Estimates for ideal, clean interfaces

crystal, method, remark, ideal work of separation (W_sep) [J m⁻²]
F-43m TiPtSn(100) on Fm-3m CaS(100), ML-r2SCAN+rVV10, -, 0.81
TiN(100) grown on La₂O₂S(0001), ML-r2SCAN+rVV10, this method failed a lab check: work of separation, 0.88
P42/mnm RuO2(101) on Fm-3m LaH2(111), ML-r2SCAN+rVV10, -, 3.79
Ni(100) grown on Lu₂Ti₂O₇(100), ML-r2SCAN+rVV10, this method failed a lab check: work of separation, 1.55
CoPt(101) grown on CaHBr(001), ML-r2SCAN+rVV10, this method failed a lab check: work of separation, 0.32
NiGe(001) grown on PdCoO₂(0001), ML-r2SCAN+rVV10, -, 4.16
TaB(111) grown on PdSi(011), ML-r2SCAN+rVV10, -, 3.48
PtSe₂(0001) grown on Nb₃B₂(100), ML-r2SCAN+rVV10, -, 2.02